Estimated by a model fitted to DFT

The Al-Be pair (Al<sub>Hf</sub>–Be<sub>Hf</sub>) in ferroelectric orthorhombic HfO<sub>2</sub> was studied in ML-predicted HSE06, where its association energy (isolated defects minus complex) for E<sub>F</sub> at midgap equals 0.05 eV.
Within ML-predicted HSE06, diffusion of the Na<sub>Al</sub>-V<sub>Al</sub> complex in aluminum nitride AlN (charge state -5) is found to have a migration barrier of 2.5 eV.
Within ML-HSE06, Se on Si's site next to interstitial Ni in 4H-SiC (P63mc) (remark: shallow levels aren't counted) is found to have a (1+/0) defect level above the top of the valence band of 2.14 eV.
As on Ge's site next to F on Ge's site in diamond-cubic Ge (Fd-3m) was studied in estimated HSE06 (remark: shallow levels aren't counted), where its (1+/0) defect level above the top of the valence band equals 0.28 eV.
The Ge-Ni pair (Ge<sub>Zr</sub>–Ni<sub>i</sub>) in monoclinic ZrO<sub>2</sub> (P2<sub>1</sub>/c) was studied in ML-predicted HSE06, where its association energy (isolated defects minus complex) for E<sub>F</sub> at the CBM equals 0.5 eV.
Within ML-HSE06, the Ca-Hf pair (Ca<sub>In</sub>–Hf<sub>In</sub>) in monoclinic indium gallium zinc oxide InGaZnO<sub>4</sub> (P2/m) (alloy with ordered site occupancy) (remark: shallow levels aren't counted) is found to have a (1+/0) defect level above the top of the valence band of 0.16 eV.
Within estimated HSE06, the B-Zn pair (B<sub>Mo</sub>–Zn<sub>Mo</sub>) in 2H-MoS<sub>2</sub> (remark: shallow levels aren't counted) is found to have a (1-/2-) defect level above the top of the valence band of 0.66 eV.
Within ML-estimated HSE06, the Sr-F pair (Sr<sub>La</sub>–F<sub>i</sub>) in hexagonal La<sub>2</sub>O<sub>3</sub> (P-3m1) (remark: shallow levels aren't counted) is found to have a (0/1-) defect level above the top of the valence band of 1.06 eV.
Within surrogate HSE06, diffusion of interstitial Ge in indium phosphide InP (charge state +4) is found to have a migration barrier of 2.02 eV.
Within ML-estimated HSE06, the N-P pair (N<sub>O</sub>–P<sub>O</sub>) in monoclinic Ga<sub>2</sub>O<sub>3</sub> (remark: shallow levels aren't counted) is found to have a (0/2-) defect level above the top of the valence band of 3.62 eV.
The Te-vacancy pair (Te<sub>O</sub>–V<sub>O</sub>) in monoclinic ordered Hf<sub>0.5</sub>Zr<sub>0.5</sub>O<sub>2</sub> (Pc) (alloy with ordered site occupancy) was studied in ML-HSE06, where its association energy (isolated defects minus complex) for (Te<sub>O</sub>–V<sub>O</sub>)<sup>×</sup> formed from Te<sub>O</sub><sup>×</sup> + V<sub>O</sub><sup>×</sup> equals 0.9 eV.
The vacancy-Na pair (V<sub>In</sub>–Na<sub>i</sub>) in cubic In<sub>2</sub>O<sub>3</sub> was studied in estimated HSE06 (remark: shallow levels aren't counted), where its (1+/2-) defect level above the top of the valence band equals 1.54 eV.